Every entry in this file is a machine-learned estimate of what the listed functional would return, not a calculated or measured result. Some random noise has been added.

For substitutional Si on the Ge site at the interface between MoSi2 and Ge(111) (remark: an idealized interface), we find the ML-predicted r2SCAN interfacial segregation energy (energy at the preferred interface site, taking the semiconductor interior as zero) to be 0.1 eV.
For the bulk-to-interface segregation energy of an interface between La3Sn7 (relaxed from COD 1563210) and SiGe(001) containing the S interstitial (remark: an idealized interface), ML-predicted r2SCAN yields -4.50 eV.
For In on a host lattice site where Sn meets Ge(001) (remark: an idealized interface), the dopant segregation energy (best interface site relative to the semiconductor interior, negative if the interface is preferred) expected from ML-predicted r2SCAN is about -0.5 eV.
The ML-predicted r2SCAN data give the bulk-to-interface transfer energy (dopant energy at the best interface site minus that in the semiconductor) for the LaNi3 (relaxed from COD 1539220)/Si(111) interface with interstitial N (remark: an idealized interface) as -1.8 eV.
ML-predicted r2SCAN | a single Li interstitial in the interfacial region of ScRu (relaxed from COD 1523180)/Si(111) (remark: an idealized interface) | segregation energy (minimum dopant energy over interface sites minus its energy within the semiconductor) | -0.1 eV
The value we adopt for the ML-predicted r2SCAN segregation energy per dopant atom of Mo3Ge (A15) on Si(001) with the S_Si substitutional defect at the interface (remark: an idealized interface) is -2.2 eV.
Note that the ML-predicted r2SCAN interfacial dopant segregation energy for substitutional Se on the Si site at the buried interface of CoSi2 (fluorite type)-covered SiGe(001) (remark: an idealized interface) is about -1.79 eV.
The ML-predicted r2SCAN data give the dopant segregation energy (positive if the dopant prefers the semiconductor interior to every interface site) for Zn on the Si sublattice sitting between the V3Pd (relaxed from COD 1523039) film and the SiGe(110) surface (remark: an idealized interface) as -1.2 eV.
Estimated bulk-to-interface transfer energy (dopant energy at the best interface site minus that in the semiconductor) for Sn on a host lattice site at the junction of Mo and Ge(110) (remark: an idealized interface) (ML-predicted r2SCAN): -0.86 eV.
The short answer is that the ML-predicted r2SCAN segregation energy (final minus initial energy as the dopant leaves the semiconductor interior for the best interface site) for the B_i defect at the interface of Er2Pt on SiGe(110) (remark: an idealized interface) is -3.5 eV.
The entry for the Na interstitial at the interface of IrSi on SiGe(001) (remark: an idealized interface) records the ML-predicted r2SCAN best-site segregation energy as -0.91 eV.
